Estimates, from a fitted model

For each compound: ML-estimated Debye temperature [kelvin]; ML-estimated bulk modulus [GPa]; ML-estimated formation enthalpy [eV/atom]; ML-estimated highest zone-centre phonon frequency [cm⁻¹]
TbSi2Pt2, 252, 168, -1.09, 420
B2Rh, 593, 260, -0.26, 840
LiMo3S9, 260, 35.2, -0.69, 560
La2Ni9Pd, 349, 135, -0.31, 280
Zr3Ni2O (#213), 338, 175, -1.29, 430
Nb2.68Mn0.32, 288, 183, -0.03, 250
YIrSb3, 255, 105, -0.71, 220
Sn3Cu8, 291, 111, -0.05, 220
Zr2Mn, 263, 100, -0.13, 230
SnPrTe, 219, 58, -1.24, 160
DyCrSb, 244, 74, -0.67, 210
Hf0.8La0.2NbTiVZr, 210, 103, -0.07, 280
BaCeCo2As2P, 300, 75, -0.96, 330
CuAg2O2 (#12), 194, 94, -0.42, 570
YCr2SiC, 504, 140, -0.46, 620
YGe3, 326, 78, -0.53, 230
PrCrS3, 360, 97, -1.64, 370
HfScNb, 234, 92, -0.07, 210
Al2GeO5, 723, 155, -2.93, 980
Er2Rh2Ba, 173, 58, -0.63, 190
Eu0.9Ca0.1Mn3P, 331, 74, -0.66, 370
Ni4Sb7.95Sn4.05, 239, 74, -0.24, 210
CsI0.96Cl0.04, 125, 12.7, -1.83, 71
Sb0.85As0.15, 209, 40.9, -0.03, 170